# Predictions of a model fitted to DFT for possibly hypothetical materials (not calculations)

Calculations on Sc4SiS2 (space group C2/m) with ML-r2SCAN+rVV10 (remark: without LO-TO splitting) yield a top zone-centre optical mode of 376 1/cm.

Calculations on LiSrAlF6 (space group P-31c) with ML-r2SCAN+rVV10 (remark: without LO-TO splitting) yield a top zone-centre optical mode of 664 1/cm.

Calculations on Sr₃LaTa₃O₁₂ (space group No. 160) with ML-DFT (r2SCAN) (remark: without LO-TO splitting) yield a top zone-centre optical mode of 880 1/cm.

Calculations on SrGeSiO₆ (space group No. 149) with ML-DFT (r2SCAN) (remark: without LO-TO splitting) yield a top zone-centre optical mode of 825 1/cm.

Calculations on Zn2Ru3O8 (space group C2/m) with ML-DFT (r2SCAN) (remark: without LO-TO splitting) yield a top zone-centre optical mode of 684 1/cm.

With ML-DFT (r2SCAN), we obtain for SrTiN₂ (space group No. 166) (remark: without LO-TO splitting) a top zone-centre optical mode of 634 1/cm.

With ML-DFT (r2SCAN), we obtain for BeSnN₂ (space group No. 33) (remark: without LO-TO splitting) a top zone-centre optical mode of 796 1/cm.

Calculations on BaLi₂Mg₂O₄ (space group No. 125) with ML-DFT (r2SCAN) (remark: without LO-TO splitting) yield a top zone-centre optical mode of 665 1/cm.

With ML-DFT (r2SCAN), we obtain for CaCuMgF₆ (space group No. 163) (remark: without LO-TO splitting) a top zone-centre optical mode of 526 1/cm.

With ML-r2SCAN+rVV10, we obtain for Li₂SrS₂ (space group No. 62) (remark: without LO-TO splitting) a top zone-centre optical mode of 442 1/cm.

With ML-DFT (r2SCAN), we obtain for Zr5Ge3B (space group P-42m) (remark: without LO-TO splitting) a top zone-centre optical mode of 527 1/cm.

With ML-DFT (r2SCAN), we obtain for La4NdRu4As2P2O6 (space group I4/mmm) (remark: without LO-TO splitting) a top zone-centre optical mode of 580 1/cm.

Calculations on K₂Na₄U₃O₁₂ (space group No. 70) with ML-DFT (r2SCAN) (remark: without LO-TO splitting) yield a top zone-centre optical mode of 770 1/cm.

Calculations on SiSe (space group No. 5) with ML-r2SCAN+rVV10 (remark: without LO-TO splitting) yield a top zone-centre optical mode of 523 1/cm.

Calculations on Rb₁₄Zr₇BeF₄₄ (space group No. 1) with ML-PBE0 (remark: without LO-TO splitting) yield a top zone-centre optical mode of 708 1/cm.

With ML-DFT (r2SCAN), we obtain for Ru₇IrO₁₆ (space group No. 71) (remark: without LO-TO splitting) a top zone-centre optical mode of 716 1/cm.